Formula & Space group & Case & Functional & Remark & Result \\
\hline
amorphous SiO2/HfO2 stack with an oxide layer whose cations are 75% promethium and 25% tungsten & - & - & ML-r²SCAN & a learned potential made the glass; this method failed a lab check; the HfO2 is largely crystalline & ΔVT -0.40 V \\
glassy Ge16Sb67Se17 & - & - & ML-r2SCAN+rVV10 & a learned potential made the glass & elastic modulus 32 GPa \\
copper(001) bonded to Ta-terminated aluminium diboride-structured tantalum diboride (0001) & - & - & ML-r2SCAN+rVV10 & this method failed a lab check & ideal work of separation 4.5 J/m2 \\
Zr5As4Au & P4/mmm & - & ML-r²SCAN & - & predicted electronic band gap 0.0 eV \\
Hf2Ga3 in contact with gallium phosphide (100) & - & - & ML-r²SCAN & - & interfacial energy per unit area (γ_int) 0.7 J/m2 \\
W5Sn4 & P63/mcm & neutral point defect V_Sn, under tin-rich conditions & ML-r²SCAN & - & ΔEf 1.1 eV \\
RbTl3TeO5 & Cm & - & ML-G0W0 with spin-orbit coupling & - & predicted electronic band gap 3.1 eV \\
SrLi3Ru4O12 & C2/m & neutral point defect V_O, under oxygen-rich conditions & ML-r²SCAN & - & ΔEf 2.7 eV \\
Zr2ScTa3Nb6Mo3 & Cm & - & ML-r²SCAN & - & predicted electronic band gap 0.0 eV \\
YMgMn & P-62m & neutral Y vacancy, Y-rich & ML-r²SCAN & - & ΔEf 2.6 eV \\
glassy Fe51Nb28N7Hf14 & - & - & ML-r²SCAN & a learned potential made the glass & density (d) 9.2 g/cm^3 \\
Sc2AlIn2Ga34N39 & R3m & - & ML-r2SCAN+rVV10 & - & predicted electronic band gap 2.1 eV \\
amorphous SiO2/HfO2 with an oxide layer of 50% Ga and 50% Sc & - & - & ML-r²SCAN & a learned potential made the glass; this method failed a lab check; the HfO2 is largely crystalline & ΔVT -0.03 V \\
junction between ZnSSe (Se fraction 0.75) and Si0.71875Ge0.1875Sn0.09375 grown on GaAs(110) & - & - & ML-HSE06 + spin-orbit coupling & this method failed a lab check & Ev(ZnS0.25Se0.75) - Ev(Si0.71875Ge0.1875Sn0.09375) -1.3 eV \\
glassy As92La8 (2.336 g/cc) & - & - & ML-r2SCAN+rVV10 & a learned potential made the glass & formation energy per atom (E_form) 0.0 eV atom⁻¹ \\
Zr4Pd13Au3 & P-3m1 & (10-10) face & ML-BEEF-vdW, on RPBE's structures & - & energy of adsorption Ead of oxygen at the BEEF-vdW level -0.8 eV \\